Surrogate-model predictions

surrogate HSE06 predicts that Cd on Ga's site next to interstitial Mn in wurtzite GaN (P63mc) has a complex binding energy (Cd<sub>Ga</sub>[-] + Mn<sub>i</sub>[+] ⇌ (Cd<sub>Ga</sub>-Mn<sub>i</sub>)[0], isolated defects minus complex) of 0.95 eV.